{"compound": "Ir2P(100) on SrHfO3(010)", "method": "ML-r2SCAN+rVV10", "shortest distance across [Å]": 2.1}
{"compound": "Im-3m K(110) on R-3m Ti5Al2C3(0001)", "method": "ML-r2SCAN+rVV10", "shortest distance across [Å]": 3.4}
{"compound": "Au(110) on AlAs(110)", "method": "ML-r2SCAN+rVV10", "shortest distance across [Å]": 2.5}
{"compound": "Cu3VS4(110) on Nb2O5(100)", "method": "ML-r2SCAN+rVV10", "shortest distance across [Å]": 1.9}